Surrogate-model predictions

Formula & Theory & Remark & Work of separation [J/m2] \\
\hline
P63/m Nb3S4(11-20) on Fm-3m SrTe(100) & surrogate r2SCAN+rVV10 & this method failed a lab check: work of separation & 0.38 \\
film of CuBr (110) on InP (110) & surrogate r2SCAN+rVV10 & - & 0.99 \\
film of K2S (111) on SrIn2P2 (0001) & surrogate r2SCAN+rVV10 & - & 0.53 \\
film of Sr2ZnN2 (001) on MnSe (100) & surrogate r2SCAN+rVV10 & - & 1.36 \\